Estimates from a network trained on simulations for real and hypothetical materials:

[ML-r2SCAN] C in the Ru matrix (T = 600 K): grain boundary segregation free energy = -1.07 eV
[ML-r2SCAN] Sn in the Mo matrix (T = 500 K): grain boundary segregation free energy = -0.94 eV
[ML-r2SCAN] Zr in Ir at 400 K: grain boundary segregation free energy = -0.81 eV
[ML-r2SCAN] Te in the Al matrix (T = 500 K): grain boundary segregation free energy = -1.09 eV
[ML-r2SCAN] Ge in Cu at 450 K: grain boundary segregation free energy = -0.40 eV
[ML-r2SCAN] Mg in the Ag matrix (T = 450 K): grain boundary segregation free energy = -0.15 eV
[ML-r2SCAN] Zn in the W matrix (T = 600 K): grain boundary segregation free energy = -0.91 eV
[ML-r2SCAN] Ge in the W matrix (T = 700 K): grain boundary segregation free energy = -1.50 eV
[ML-r2SCAN] Mg in Cu at 600 K: grain boundary segregation free energy = -0.46 eV
[ML-r2SCAN] Te in Cu at 700 K: grain boundary segregation free energy = -0.93 eV
[ML-r2SCAN] Li in the Ag matrix (T = 850 K): grain boundary segregation free energy = -0.08 eV
[ML-r2SCAN] Tc in the Cu matrix (T = 850 K): grain boundary segregation free energy = -0.29 eV
[ML-r2SCAN] Sb in the Pd matrix (T = 650 K): grain boundary segregation free energy = -0.36 eV
[ML-r2SCAN] Pt in the Au matrix (T = 650 K): grain boundary segregation free energy = -0.06 eV
[ML-r2SCAN] I in the Au matrix (T = 650 K): grain boundary segregation free energy = -0.68 eV
[ML-r2SCAN] Hf in Ni at 400 K: grain boundary segregation free energy = -0.91 eV